Crystal, Space group, Case, Method, Remark, Result
glassy BaO-doped HfO2 (18 mol% BaO), -, -, ML-r2SCAN+rVV10, a learned potential made the glass, elastic modulus 112 GPa
Hf2AsTe2, "R-3m, rhombohedral", -, ML-r2SCAN, -, formation energy -1.1 eV/atom
Ca3Rh6O11, "P-3m1, trigonal", "neutral missing Rh atom (v_{Rh}), Rh-rich chemical potentials", ML-r2SCAN, -, formation energy 0.7 eV
CuGe12Si16P3, "P1, triclinic", Fe interstitial defect (Fe_{i}), "an ML model of the study of a defect (r2SCAN, against HSE06's band edges)", further charges may be stable, "defect formation energy E_f (EF at midgap, most favorable chemical potentials) 2.4 eV"
C8H13N3O5, "C2/m, monoclinic", -, "ML-r2SCAN+rVV10, averaged at 300 K", -, avg. mh* 8 m_0
"glassy Na2O-ZnO-B2O3 (26.1 mol% ZnO and 6.1 mol% B2O3, balance Na2O)", -, -, ML-r2SCAN, a learned potential made the glass, εs 9
Ag4Zn, "P3, trigonal", -, ML-r2SCAN, -, B0 103 GPa
NbAlV5SiS4, "R3m, rhombohedral", -, ML-r2SCAN, -, B0 116 GPa
CrSi2O7(10-1), "C2, monoclinic", -, ML-r2SCAN, -, ionization potential (IP) 8.4 eV
Sc2CoGe2(211), "P4/mbm, tetragonal", -, an ML model of the study of adsorption in HSE06 (starting from r2SCAN+rVV10's structures), -, adsorption energy E_ads of H at the HSE06 level -1.0 eV
Ir(110)/MoSSe monolayer (Se side down) junction, -, -, ML-r2SCAN+rVV10, -, unrelaxed interfacial cleavage energy 1.7 J/m2
Nb3Ru4Ni, "P4/mmm, tetragonal", -, ML-r2SCAN, -, plasma frequency 3.4 eV
Li2Y2BeZr3N7, "R3m, rhombohedral", -, ML-r2SCAN, -, shear modulus of elasticity 122 GPa
FeIr5, "P-6, hexagonal", -, ML-PBEsol + SOC, -, intrinsic resistivity at 300 K 35 micro-ohm cm
PbTiO3/LaAl0.5Sc0.5O3 (substrate: SrTiO3(001)), -, -, an ML model of a dielectric-dependent hybrid + SOC, this method failed a lab check, ΔEc (LaAl0.5Sc0.5O3 relative to PbTiO3) 2.8 eV
"glassy SiO2-MgO-Sc2O3 (38.8 mol% MgO and 2 mol% Sc2O3, balance SiO2)", -, -, ML-r2SCAN, a learned potential made the glass, predicted E_gap (incl. tail states) 4.4 eV